Neural-network predictions for real and hypothetical materials (not first-principles results):

Task: estimate the ML-r²SCAN result for the (111) SeZr surface (Cmcm, #63).
Answer: work function φ 3.39 eV

Task: estimate the ML-r²SCAN result for the (001) Co2LaSi2 surface (P4/nmm, #129).
Answer: work function φ 2.24 eV

Q: What does ML-r²SCAN give for the (012) Mn2PdRh surface (Pmmm, #47)?
A: The work function φ is 4.43 eV.

Task: estimate the ML-r²SCAN result for the (010) LaNd2O3Pb3 surface (Cccm, #66).
Answer: work function φ 4.22 eV